Estimates for ideal, clean interfaces

GeSe(100) covered by NiO(100) by ML-predicted r2SCAN+rVV10 → work of separation per unit area 0.73 J m⁻²
Ni3Sn4(100) covered by Pm(0001) by ML-predicted r2SCAN+rVV10 → work of separation per unit area 3.2 J m⁻²